| Formula | Space group | System | Method | Result |
|---|---|---|---|---|
| Cu2Pr2Ge3 | Cmcm | (111) surface plane | ML-RPBE | nitrogen adsorption energy calculated with the RPBE functional 0.0 eV |
| BiSn2Ga | I-42d | (001) surface plane | an ML model of the study of adsorption in HSE06 (starting from r2SCAN's structures) | HSE06 adsorption energy of C 4.2 eV |